Surrogate-model predictions for materials that may not exist

When amorphous Se0.43Te0.38Sb0.19 is calculated with ML-r2SCAN+rVV10 (remark: a learned potential made the glass), the formation energy E_f is 0.0 eV/atom.

We ran ML-r2SCAN+rVV10 on amorphous Ge0.35Sn0.33Si0.21La0.11O1.94 (remark: a learned potential made the glass) and found that its formation energy E_f is -2.2 eV/atom.

When amorphous Hf0.52La0.33Zr0.15O1.83 is calculated with ML-r2SCAN+rVV10 (remark: a learned potential made the glass), the formation energy E_f is -3.8 eV/atom.

We ran ML-r2SCAN+rVV10 on amorphous Sb42Se32Te26 (remark: a learned potential made the glass) and found that its formation energy E_f is -0.1 eV/atom.

When amorphous Al0.38Sc0.24W0.24Hf0.14O1.93 is calculated with ML-r2SCAN+rVV10 (remark: a learned potential made the glass), the formation energy E_f is -3.1 eV/atom.

We ran ML-r2SCAN+rVV10 on amorphous Ta0.74Ti0.14Hf0.12O2.37 (remark: a learned potential made the glass) and found that its formation energy E_f is -3.1 eV/atom.

When amorphous Ta0.89Ti0.11Ox is calculated with ML-r2SCAN+rVV10 (remark: a learned potential made the glass), the formation energy E_f is -3.1 eV/atom.

When amorphous Y0.55Ta0.45 is calculated with ML-r²SCAN (remark: a learned potential made the glass), the formation energy E_f is 0.3 eV/atom.